formula  symmetry  theory  mean electron effective mass [electron masses]
Mn6OF11  P1  ML-r2SCAN+U  4.4